As discussed, the ML-estimated electronic dielectric constant of Rb2OsW3O12 is 4.84.
Si₂O(PO₄)₂ is characterized by a room-temperature ML-estimated high-frequency dielectric constant of 2.46.
fwiw the ML-estimated high-frequency permittivity of Hf₀.₉₁Pd₀.₁Se₁.₉ is 9.9